Machine-learning estimates for known or invented materials.

Calculations on Ta2PdPt (P4mm) with ML-DFT (r2SCAN) yield a reflectivity at 550 nm of 52.4 %.

Calculations on monoclinic BaSrSiSn (P2$_{1}$/m, monoclinic) with ML-DFT (r2SCAN) yield an Im ε$_{inter}$ at ħω = 0.5 eV of 9.9.

With ML-r²SCAN+rVV10, we obtain for orthorhombic AgLaBaTe$_{3}$ (Cmcm, orthorhombic) (300 K) a phonon thermal conductivity parallel to c of 1.02 W/(m K).

Calculations on orthorhombic Sc$_{6}$Gd$_{3}$PmGe$_{8}$ (Pmma, orthorhombic) with ML-DFT (r2SCAN) yield a DOS at the Fermi level of 0.436 per eV per atom.

Calculations on a film of ThIr$_{5}$(11$\bar{2}$1) on AgTaF$_{6}$(102) with ML-r²SCAN+rVV10 with HSE06 band edges (remark: this method failed a lab check) yield an E$_{F}$ − E$_{v}$ at the interface of 2.90 eV.

Calculations on rhombohedral GaSr$_{3}$BO$_{6}$ (R$\bar{3}$c, rhombohedral) with ML-r²SCAN shifted to the HSE06 gap yield a reciprocal dispersive power of 52.7.

Calculations on a film of Ag$_{3}$Sn(100) on Y$_{2}$GeO$_{5}$(10$\bar{1}$) with ML-r²SCAN+rVV10 with HSE06 band edges (remark: this method failed a lab check) yield an E$_{F}$ − E$_{v}$ at the interface of 3.90 eV.

Calculations on triclinic MoNdZn$_{2}$O$_{6}$ (P$\bar{1}$, triclinic) with ML-r²SCAN+U shifted to the HSE06 gap yield a double refraction for 589 nm light of 0.25.

With ML-DFT (r2SCAN), we obtain for rhombohedral Pt$_{3}$Cu$_{2}$Al$_{9}$ThErLa$_{6}$ (R3m, rhombohedral) a cohesive energy per atom of 4.89 eV per atom.

With ML-r²SCAN+U shifted to the HSE06 gap, we obtain for monoclinic PbMnBa$_{4}$SiO$_{20}$P$_{3}$H$_{5}$ (C2/m, monoclinic) a photovoltaic efficiency limit of a 0.5 μm film from direct optical transitions of 0.5 %.

With ML-r²SCAN+rVV10, we obtain for rhombohedral NpBiBa$_{2}$Te$_{5}$ (R3m, rhombohedral) a cohesive energy per atom of 4.07 eV per atom.

With ML-DFT (r2SCAN), we obtain for orthorhombic Ni$_{3}$Ir$_{2}$Rh$_{3}$ (Immm, orthorhombic) an Im ε$_{inter}$ at ħω = 2 eV of 31.8.

With ML-r²SCAN+rVV10, we obtain for trigonal VMnSbS$_{6}$ (P312, trigonal) a crystal density of 3.94 g/cm³.

With ML-DFT (r2SCAN), we obtain for Bi3AsTe3 (R3m) a r2SCAN gap without SOC of 0.33 eV.

With ML-DFT (r2SCAN), we obtain for a-Zr$_{3}$Al$_{2}$ (remark: a learned potential made the glass) an average atomic coordination of 12.2.

With ML-DFT (r2SCAN), we obtain for Cu3ThO5 (C2) an estimated lowest direct bandgap of 0.70 eV.

With ML-DFT (r2SCAN), we obtain for Ti2Ni9Ge (P4/mmm) a product of resistivity and mean free path of 44.3 ×10⁻¹⁶ Ω m².

With ML-DFT (r2SCAN), we obtain for orthorhombic RhHf$_{3}$ (Immm, orthorhombic) an Im ε$_{inter}$ at ħω = 1 eV of 38.9.

With ML-r²SCAN+rVV10, we obtain for monoclinic La$_{4}$SAu$_{2}$Se (P2/m, monoclinic) an Im ε$_{inter}$ at ħω = 1 eV of 29.7.

Calculations on Pbcm CaNb2O4(100) on R-3c Al2O3(0001), fit 3 with ML-r²SCAN+rVV10 yield an interfacial dipole of 0.51 eV.

Calculations on ZnMg3O4 (Pm-3m) with ML-DFT (r2SCAN) yield a crystal density of 4.50 g/cm³.

With ML-r²SCAN+SOC, we obtain for triclinic Sn$_{3}$Mg$_{5}$S$_{11}$ (P$\bar{1}$, triclinic) a r2SCAN+SOC band gap of 2.10 eV.

Calculations on the (100) facet of cubic Cs$_{3}$TeCl (Pm$\bar{3}$m, cubic) with ML-DFT (r2SCAN) yield an estimated band gap at the surface of 2.06 eV.